These calculated values have been blurred a little, so none is exact.

The approximate DFT-r2SCAN functional places the metastable transition level above valence band (+4/+3) for the La_Zr–Cl_O complex in monoclinic zirconium dioxide (P2₁/c) at about -0.2 eV.
Checked the approximate DFT-r2SCAN lowest energy found relative to the nearest pair (charge -2, 4.56 Å apart) for the Sc_Zr–Al_Zr complex in m-zirconium dioxide and got about 0.1 eV.
Approximate HSE06 + SOC puts the electron barrier from the first layer into the second for the interface of GaAs with InGaAs (In fraction 0.25), strained to GaAs (001) at about -0.43 eV.
For Bi in place of Ge or Si at the interface of Ge on Si0.25Ge0.75(001) (1.59×10¹⁴ per cm²) (remark: the alloy is an ordered stand-in), the energy relative to the main interface site (in place of Ge, in the first atomic layer of Si0.25Ge0.75) expected from approximate DFT-r2SCAN is 0.01 eV.
For a system consisting of the Si_In–Be_In complex in cubic indium phosphide (F4̄3m), the approximate DFT-r2SCAN lowest energy found relative to the nearest pair (charge 0, 5.91 Å apart) is about 0.11 eV.
What does approximate DFT-r2SCAN give for the segregation energy (from the interior of Ge) of substitutional Ga on Ge or Si sites at the Ge/Si(111) interface (1.95×10¹⁴ atoms/cm²)? 0.07 eV.
